Surrogate-model predictions

We ran ML-HSE06 on YAg3Al2S6 [P-42c] and found that its predicted band gap Eg is 2.7 eV.
When K₃SnAs₂F₁₃ [P2₁, no. 4] is calculated with ML-HSE06, the predicted band gap Eg is 6.3 eV.
When MgZn2S3 [Imm2] is calculated with ML-HSE06, the predicted band gap Eg is 3.7 eV.
When Na3AlTe3 [Pnma] is calculated with ML-HSE06 with spin-orbit coupling, the predicted band gap Eg is 2.5 eV.